ML estimates for known or invented materials (not simulated directly)

With ML-r2SCAN with HSE06 band edges, we obtain for Dy on Sc's site in ScAl3N4 (space group Cm) (in the growth that favours it most) (remark: further charges may be stable) a defect formation energy E^f for a mid-gap Fermi level of 0.99 eV. Calculations on interstitial H in La3Ga5O12 (space group Ia-3d) with an ML model of the study of a defect (r2SCAN, against HSE06's band edges) (remark: further charges may be stable) yield a defect formation enthalpy at mid-gap E_F under the growth conditions most favourable to the defect of 0.38 eV. With ML-r2SCAN+rVV10 with HSE06 band edges, we obtain for a Sn antisite on the Al site in tetragonal CuAlSnS4 (copper aluminum tin sulfide) (space group I-4) (growth conditions giving the lowest defect formation energy) (remark: further charges may be stable) a defect formation energy E^f for a mid-gap Fermi level of 0.54 eV. With ML-r2SCAN+rVV10 with HSE06 band edges, we obtain for a Sb antisite on the In site in monoclinic Sb3InSn2Se8 (space group C2/m) (growth conditions giving the lowest defect formation energy) (remark: further charges may be stable) a defect formation energy E^f for a mid-gap Fermi level of 0.03 eV. Calculations on Li on Na's site in Na3SiTe3 (space group P21/c) (in the growth that favours it most) with ML-r2SCAN with HSE06 band edges (remark: further charges may be stable) yield a defect formation energy E^f for a mid-gap Fermi level of 0.12 eV. With ML-r2SCAN+rVV10 with HSE06 band edges, we obtain for a Li-for-Mg substitution in tetragonal CdMgGe2As4 (space group I-4) (growth conditions giving the lowest defect formation energy) (remark: further charges may be stable) a defect formation energy E^f for a mid-gap Fermi level of 0.40 eV. With an ML model of the study of a defect (r2SCAN, against HSE06's band edges), we obtain for an interstitial Na atom in monoclinic C17H18O5 (space group C2) (remark: further charges may be stable) a defect formation enthalpy at mid-gap E_F under the growth conditions most favourable to the defect of 1.21 eV. Calculations on a Tm-for-Li substitution in triclinic Al7ScLi21Cs3F48 (space group P-1) (growth conditions giving the lowest defect formation energy) with ML-r2SCAN with HSE06 band edges (remark: further charges may be stable) yield a defect formation energy E^f for a mid-gap Fermi level of -0.84 eV. With ML-r2SCAN with HSE06 band edges, we obtain for a native Ag interstitial in monoclinic AgYS2 (silver yttrium sulfide) (space group C2/c) (growth conditions giving the lowest defect formation energy) (remark: further charges may be stable) a defect formation energy E^f for a mid-gap Fermi level of 0.67 eV. Calculations on a vanadium-for-Cu substitution in monoclinic HfHgCuLiO4 (space group P2/m) with an ML model of the study of a defect (r2SCAN, against HSE06's band edges) (remark: further charges may be stable) yield a defect formation enthalpy at mid-gap E_F under the growth conditions most favourable to the defect of 4.38 eV. With ML-r2SCAN+rVV10 with HSE06 band edges, we obtain for a Cr-for-Al substitution in tetragonal CaAl2Te4 (calcium aluminum telluride) (space group P4/nbm) (growth conditions giving the lowest defect formation energy) (remark: further charges may be stable) a defect formation energy E^f for a mid-gap Fermi level of 1.11 eV. Calculations on a Cu antisite on the Zn site in kesterite SnZnCu2S4 (growth conditions giving the lowest defect formation energy) with ML-r2SCAN with HSE06 band edges (remark: further charges may be stable) yield a defect formation energy E^f for a mid-gap Fermi level of 0.16 eV.